Learned estimates of DFT results for materials that may not exist (not calculations).

Formula & Symmetry & Method & Electron effective mass m* [m_e] \\
\hline
diterbium trisulfide & Pnma, #62 & ML-HSE06 with spin-orbit coupling where it matters & 0.42 \\
Cs$_3$ClF$_6$ & Immm, #71 & ML-r2SCAN & 8.0 \\
C$_{12}$H$_{10}$MnBr$_3$Ga$_2$ & P-1, #2 & ML-r2SCAN+rVV10 & 11.7 \\
KGa(PO4)Cl & Pna21 & ML-r2SCAN & 0.53 \\
Cs2ReBr5F & P3 & ML-r2SCAN+rVV10 & 17.2 \\
Ba3HgCo2O6 & C2 & ML-r2SCAN+U & 0.98 \\
Rb$_2$CaSn$_2$Se$_4$ & C2/m, #12 & ML-r2SCAN+rVV10 & 0.36 \\
H$_{22}$C$_{11}$NO$_2$ & Pm, #6 & ML-r2SCAN+rVV10 & 6.3 \\
CaGd2O4 & Pnma & ML-r2SCAN & 1.00 \\
Eu5(BO3)3Cl & C2221 & ML-r2SCAN+rVV10 & 0.59 \\
ordered Y$_2$Se$_{0.5}$S$_{2.5}$ & C2/m, #12 & ML-r2SCAN & 0.40 \\
Sr4NdTmPo2O12 & C2/m & ML-r2SCAN & 0.83 \\